All results below come from a machine-learned surrogate that estimates what the named method would give; none is a calculation or measurement. Some random noise has been added.

When a defect pair in rutile SnO2 with C on the O sublattice next to an extra vanadium atom between lattice sites is treated with ML-HSE06, the association energy (energy released on pairing, with all species neutral) is 4.21 eV.
For bixbyite Sc2O3 with one Bi atom in place of a host O atom sitting right next to a single Ru atom replacing Sc (remark: all defects neutral), the pairwise binding energy at the ML-HSE06 level of theory is 2.5 eV.
The ML-HSE06 number for the pair binding energy (energy of the isolated neutral defects minus that of the neutral pair) of an extra Cu atom between lattice sites as a nearest neighbour of substitutional Co on the Cu site in cuprite Cu2O is 1.1 eV.
As for the first-neighbour pair formed by one Cu atom in an interstitial position and a single Sb atom replacing O in litharge-type SnO, the neutral binding energy (referenced to the two isolated neutral defects, positive if pairing is favoured) with ML-HSE06 comes out at 0.56 eV.
Property: association energy (energy released on pairing, with all species neutral); system: Au at a site normally held by Hf and As on the O sublattice side by side in monoclinic HfO2; ML-HSE06 value: about 2.9 eV.
For the H_C substitutional defect and one Sr atom in place of a host Si atom in adjacent positions in the 3C-SiC lattice, the neutral-pair binding energy (positive when the pair is more stable than its separate neutral parts) at the ML-HSE06 level of theory is 3.79 eV.
According to ML-HSE06, the defect-pair binding energy for Si at a site normally held by O paired with an extra Cr atom between lattice sites at nearest-neighbour distance in hexagonal La2O3 (remark: all defects neutral) equals about 3.6 eV.
If ML-HSE06 is used for a single Li atom replacing Ti in the first coordination shell of a single O vacancy in rutile TiO2, the resulting binding energy (energy released when two neutral defects form a neutral pair) is 4.6 eV.
We report the ML-HSE06 binding energy (drop in energy from two distant neutral defects to one neutral pair) for a single F adatom and Mn at a site normally held by Mo side by side in monolayer MoSe2 as 0.8 eV.
ML-HSE06 puts the pair dissociation energy (energy needed to split the neutral pair into isolated neutral defects) for the nearest-neighbour configuration of the Cl_i defect and the H_S substitutional defect in bulk 2H-WS2 at 3.5 eV.
We report the ML-HSE06 pair stabilization energy (energy saved by combining two neutral defects into a neutral complex) for a single Al interstitial directly beside one Li atom in an interstitial position in polar orthorhombic HfO2 as 0.3 eV.
For the 1NN complex of the Cu_Ga substitutional defect with Mo at an interstitial site in GaSb (F-43m), the ML-HSE06 pair binding energy (energy of the isolated neutral defects minus that of the neutral pair) is about 1.27 eV.
